Estimated by a model fitted to DFT

Crystal, System, Functional, Remark, Position of the 0/-1 level above the VBM [eV]
monoclinic HfO2, C_Hf-Cu_Hf complex, ML-predicted HSE06, shallow levels aren't counted, 1.13